To the reader: each result here is what a machine-learned model estimates the named functional would give, not a calculation or measurement. Some random noise has been added.

[surrogate r2SCAN] The dopant segregation energy for an extra Hf atom between lattice sites at the interface of Mo on SiGe(001) (remark: an idealized interface) is -2.6 eV.
With surrogate r2SCAN, the interfacial segregation energy for the F interstitial where TiB2 (AlB2 type) meets Si(111) (remark: an idealized interface) is about -1.31 eV.
The entry for an interstitial Cu atom at the buried interface of VSi2-covered Ge(111) (remark: an idealized interface) records the surrogate r2SCAN energy of segregation (dopant at the optimal interface site minus dopant in the semiconductor) as -1.5 eV.
For S substituting for Si at the SiGe(110) face beneath a layer of NiGe (MnP type) (remark: an idealized interface), we find the surrogate r2SCAN dopant segregation energy (positive if the dopant prefers the semiconductor interior to every interface site) to be -2.5 eV.
The surrogate r2SCAN number for the interfacial segregation energy of Zr at an interstitial site at the interface that SiGe(001) forms with amorphous La0.9Ga0.1O1.5 (remark: an idealized interface; a learned potential made the glass) is -5.3 eV.
The surrogate r2SCAN segregation energy per dopant atom for substitutional Zn at the SiGe(001) face beneath a layer of ZrC (rock salt) (remark: an idealized interface) is -1.24 eV.
According to surrogate r2SCAN, the dopant segregation energy (best interface site relative to the semiconductor interior, negative if the interface is preferred) for Al occupying one Si site at the junction of Li (bcc) and SiGe(001) (remark: an idealized interface) equals about -1.1 eV.
